Calculated results with some random noise added

We ran approximate HSE06 on Y on Ca's site next to a vacancy of F in CaF2 (Fm-3m) and found that its binding energy of the complex for Y_{Ca}^+ + V_{F}^- ⇌ (Y_{Ca}–V_{F})^0 (> 0 is attractive) is 0.94 eV.
We ran approximate HSE06 on a hafnium-on-indium substitution neighboring the gallium vacancy in IGZO (InGaZnO4) (P2/m, #10) (an ordered alloy) (remark: Hf_In–v_Ga(+3) can rearrange into a lower defect; the host may rearrange around Hf_In–v_Ga(+3); Hf_In–v_Ga can rearrange into a lower defect; the host may rearrange around v_Ga(0); v_Ga can rearrange into a lower defect) and found that its binding energy of the complex for Fermi energy at the valence band edge (> 0 is attractive) is 1.12 eV.
We ran approximate HSE06 on Al on Y's site next to F on O's site in cubic Y2O3 (Ia-3) and found that its binding energy of the complex for Al_{Y}^0 + F_{O}^+ ⇌ (Al_{Y}–F_{O})^+ (> 0 is attractive) is 1.23 eV.
We ran approximate HSE06 on Pt on Si's site next to interstitial Li in diamond cubic Si (Fd-3m) and found that its binding energy of the complex for Pt_{Si}^- + Li_{i}^+ ⇌ (Pt_{Si}–Li_{i})^0 (> 0 is attractive) is 0.67 eV.
When a beryllium-on-gallium substitution neighboring the arsenic vacancy in zinc blende gallium(III) arsenide (F-43m, #216) is calculated with approximate HSE06 (remark: the host may rearrange around Be_Ga–v_As(-2); v_As can rearrange into a lower defect), the binding energy of the complex for Be_{Ga}^- + V_{As}^- ⇌ (Be_{Ga}–V_{As})^2- (> 0 is attractive) is -0.19 eV.
We ran approximate HSE06 on a silicon-on-hafnium antisite neighboring the oxygen vacancy in hafnium orthosilicate (HfSiO4) (I41/amd, #141) and found that its binding energy of the complex for Si_{Hf}^0 + V_{O}^2+ ⇌ (Si_{Hf}–V_{O})^2+ (> 0 is attractive) is 0.96 eV.
We ran approximate HSE06 on Be on Ga's site next to Hf on Ga's site in beta-Ga2O3 (C2/m) and found that its binding energy of the complex for Be_{Ga}^- + Hf_{Ga}^+ ⇌ (Be_{Ga}–Hf_{Ga})^0 (> 0 is attractive) is 0.88 eV.
When a carbon-on-oxygen substitution neighboring a fluorine-on-oxygen substitution in ferroelectric orthorhombic hafnia is calculated with approximate HSE06, the binding energy of the complex for C_{O}^0 + F_{O}^+ ⇌ (C_{O}–F_{O})^+ (> 0 is attractive) is 0.61 eV.
We ran approximate HSE06 on an interstitial hydrogen atom neighboring an interstitial oxygen atom in zinc blende Si0.5Ge0.5 (an ordered alloy) and found that its binding energy of the complex for H_{i}^- + O_{i}^0 ⇌ (H_{i}–O_{i})^- (> 0 is attractive) is 0.63 eV.
When a germanium-on-lanthanum substitution neighboring a nitrogen-on-oxygen substitution in hexagonal lanthana (P-3m1, #164) is calculated with approximate HSE06 (remark: the host may rearrange around Ge_La–N_O(-2)), the binding energy of the complex for Ge_{La}^- + N_{O}^- ⇌ (Ge_{La}–N_{O})^2- (> 0 is attractive) is 0.74 eV.
When a gallium-on-titanium substitution neighboring a magnesium-on-titanium substitution in rutile (titania) is calculated with approximate HSE06 (remark: sensitive to the host's soft mode; Ga_Ti–Mg_Ti(0) may not be converged), the binding energy of the complex for Ga_{Ti}^0 + Mg_{Ti}^0 ⇌ (Ga_{Ti}–Mg_{Ti})^0 (> 0 is attractive) is 0.26 eV.
We ran approximate HSE06 on a lanthanum-on-zirconium substitution neighboring the oxygen vacancy in zircon (ZrSiO4) and found that its binding energy of the complex for La_{Zr}^- + V_{O}^2+ ⇌ (La_{Zr}–V_{O})^+ (> 0 is attractive) is 1.27 eV.
We ran approximate HSE06 on a carbon-on-oxygen substitution neighboring an interstitial copper atom in α-aluminum oxide (remark: C_O–Cu_i(+8) may not be converged; C_O(+6) may not be converged; a level of C_O–Cu_i may be missing) and found that its binding energy of the complex for Fermi energy at the valence band edge (> 0 is attractive) is -3.98 eV.
When S on C's site next to Si on C's site in 4H-SiC (P63mc) is calculated with approximate HSE06, the binding energy of the complex for S_{C}^0 + Si_{C}^0 ⇌ (S_{C}–Si_{C})^0 (> 0 is attractive) is -0.01 eV.
We ran approximate HSE06 on a gallium-on-tin substitution neighboring a gallium-on-tin substitution in tetragonal rutile stannic oxide (remark: the host may rearrange around Ga_Sn–Ga_Sn(+1)) and found that its binding energy of the complex for Ga_{Sn}^0 + Ga_{Sn}^+ ⇌ (Ga_{Sn}–Ga_{Sn})^+ (> 0 is attractive) is 0 eV.
When a tantalum-on-zirconium substitution neighboring an interstitial hydrogen atom in monoclinic zirconium dioxide is calculated with approximate HSE06, the binding energy of the complex for Ta_{Zr}^+ + H_{i}^+ ⇌ (Ta_{Zr}–H_{i})^2+ (> 0 is attractive) is 0.1 eV.